Formula, Space group, Functional, Hole mass [mₑ]
TlInCr2O8·2H2O, "C2/m, #12", ML-r2SCAN, 3.05
zirconium molybdenum nitride Zr3MoN6, "Cmce, #64", ML-r2SCAN, 0.93
MgCa3(CO3)4, "R-3, #148", ML-r2SCAN, 8.5
Ba2GeF6, "Cmce, #64", ML-r2SCAN, 5.7
NaCaYCdF8, "I-4m2, #119", ML-r2SCAN, 5.1
Nd3AsSe3, "I4_132, #214", ML-r2SCAN+rVV10, 0.89
MnAsO3, C2, ML-r2SCAN+U, 5.4
Tl2GeIBrCl2, "I4mm, #107", ML-r2SCAN+rVV10, 0.201